Properties predicted by machine learning for real and hypothetical materials (not simulated directly).

Task: estimate the ML-r2SCAN+rVV10 result for CsMgSc3O6 in #146.
Answer: estimated band gap Eg 4.2 eV

Q: What does ML-revTPSS give for RhY in #221?
A: The estimated band gap Eg is 0.0 eV.

Q: What does ML-r²SCAN give for W2Co3Al12Ti2Y6 in #160?
A: The estimated band gap Eg is 0.0 eV.

Task: estimate the ML-r²SCAN result for FeLa3Si3Ge2 in #189.
Answer: estimated band gap Eg 0.0 eV